Surrogate-model predictions

With estimated HSE06, we obtain for Cu on Hf's site next to Y on Hf's site in monoclinic HfO2 (remark: shallow levels aren't counted) a transition level for -3/-4 relative to the VBM of 3.45 eV.